Neural-network predictions for real and hypothetical materials (not simulated directly).

Ca2SiPo4 (Pnma, #62), silicon antisite on the polonium site (Si_Po) | ML-HSE06 (remark: further charges may be stable) | trap level E_t − E_v (1+/0) 0.38 eV
Ba3Sn2 (P43212, #96), gallium on the tin site (Ga_Sn) | ML-r2SCAN with HSE06 band edges (remark: further charges may be stable) | trap level E_t − E_v (1+/0) 0.22 eV
CsTh2As2P (P-3m1, #164), cesium antisite on the thorium site (Cs_Th) | ML-r2SCAN with HSE06 band edges (remark: further charges may be stable) | trap level E_t − E_v (1+/0) 0.27 eV
C9H7NS4Zn (C2/c, #15), nitrogen-site vacancy (V_N) | ML-DD-RSH-CAM (remark: further charges may be stable) | trap level E_t − E_v (1+/0) 1.09 eV
GeSSe (C2/m), S vacancy | ML-HSE06 (remark: further charges may be stable) | trap level E_t − E_v (1+/0) 0.49 eV
potassium triniobate (Cmcm, #63), tungsten on the niobium site (W_Nb) | ML-HSE06 (remark: further charges may be stable) | trap level E_t − E_v (1+/0) 3.60 eV
BaAg2CaV2O8 (C2/c, #15), chlorine on the oxygen site (Cl_O) | ML-HSE06 (remark: further charges may be stable) | trap level E_t − E_v (1+/0) 2.17 eV
Cu2NiSnO4 (C2/m, #12), chlorine on the oxygen site (Cl_O) | ML-HSE06 (remark: further charges may be stable) | trap level E_t − E_v (1+/0) 1.69 eV
gallium(III) selenide (I41md, #109), selenium antisite on the gallium site (Se_Ga) | ML-HSE06 (remark: further charges may be stable) | trap level E_t − E_v (1+/0) 0.65 eV
Mg2Cr4Au2O11 (Cm, #8), interstitial oxygen (O_i) | ML-DD-RSH-CAM (remark: further charges may be stable) | trap level E_t − E_v (1+/0) 1.16 eV
calcium gallate (Imma, #74), interstitial oxygen (O_i) | ML-r2SCAN with HSE06 band edges (remark: further charges may be stable) | trap level E_t − E_v (1+/0) 1.17 eV
PdS (P42/m), F on S's site | ML-r2SCAN with HSE06 band edges (remark: further charges may be stable) | trap level E_t − E_v (1+/0) 0.80 eV
K2Tl4Pt3Cl18 (P-4m2, #115), chlorine-site vacancy (V_Cl) | ML-HSE06 (remark: further charges may be stable) | trap level E_t − E_v (1+/0) 1.05 eV
Dy2GeO5 (P-31c, #163), hafnium on the dysprosium site (Hf_Dy) | ML-r2SCAN with HSE06 band edges (remark: further charges may be stable; 4f levels left out) | trap level E_t − E_v (1+/0) 4.97 eV
CsDyO2 (R-3m), O vacancy | ML-DD-RSH-CAM (remark: further charges may be stable; 4f levels left out) | trap level E_t − E_v (1+/0) 5.05 eV
Al17O21N3 (P1, #1), carbon on the nitrogen site (C_N) | ML-r2SCAN with HSE06 band edges (remark: further charges may be stable) | trap level E_t − E_v (1+/0) 1.50 eV
InGa5Te3Pd3Se6 (P212121), Er on Pd's site | ML-HSE06 (remark: further charges may be stable; 4f levels left out) | trap level E_t − E_v (1+/0) 1.08 eV
actinium iodide (P63/m, #176), copper interstitial (Cu_i) | ML-r2SCAN+rVV10 with HSE06 band edges (remark: further charges may be stable) | trap level E_t − E_v (1+/0) 3.13 eV
orthorhombic praseodymium borate, magnesium on the praseodymium site (Mg_Pr) | ML-r2SCAN with HSE06 band edges (remark: further charges may be stable; 4f levels left out) | trap level E_t − E_v (1+/0) 0.79 eV
calcium zirconate (Pnma, #62), zirconium antisite on the calcium site (Zr_Ca) | ML-HSE06 (remark: further charges may be stable) | trap level E_t − E_v (1+/0) 5.38 eV
SrGa2Ge2O8 (P21/c, #14), iron on the gallium site (Fe_Ga) | ML-HSE06 (remark: further charges may be stable) | trap level E_t − E_v (1+/0) 1.07 eV
Cs2Sn3P3 (C2/m), Sn vacancy | ML-DD-RSH-CAM (remark: further charges may be stable) | trap level E_t − E_v (1+/0) 0.43 eV
K3LiRhO4 (Pm), Mg on O's site | ML-r2SCAN with HSE06 band edges (remark: further charges may be stable) | trap level E_t − E_v (1+/0) 1.70 eV
Mg4CdS5 (I-4m2, #119), sulfur antisite on the cadmium site (S_Cd) | ML-r2SCAN with HSE06 band edges (remark: further charges may be stable) | trap level E_t − E_v (1+/0) 1.04 eV